crystal  space group  functional  remark  result
Ga₀.₀₆₂₅Al₀.₉₃₇₅Sb/Al₀.₃₇₅In₀.₆₂₅As interface, coherently strained to (001)-oriented InP  -  ML-HSE06 with spin–orbit coupling  this method failed a lab check  barrier height for electrons going from Al₀.₉₃₇₅Ga₀.₀₆₂₅Sb to In₀.₆₂₅Al₀.₃₇₅As -0.55 eV
amorphous 32.1Al₂O₃–50.7HfO₂–13.4Y₂O₃–3.7La₂O₃ (mol%)  -  ML-r2SCAN  a learned potential made the glass  static relative permittivity εr 15.1
orthorhombic O1 Os1 Si1  Pmn2₁  ML-r2SCAN  -  r2SCAN electronic dielectric constant 13.4
orthorhombic N5 Sb1 Ta2(110) surface  Cmcm  ML-r2SCAN  -  ionisation energy 5.82 eV